{"compound": "SrSc3Mn4Pd4Pt4", "space_group": "No. 164", "method": "ML-r²SCAN", "predicted VBM–CBM gap [eV]": 0.0}